Machine-learning estimates, not calculations

At the ML-predicted r²SCAN+rVV10 level, face-centered cubic Pt(100)/bct In(001) shows a work of separation (WoS) of 3.8 J/m2.
At the ML-predicted r²SCAN+rVV10 level, orthorhombic YCuS2(100)/cubic CdS(110) shows a work of separation (WoS) of 0.5 J/m2.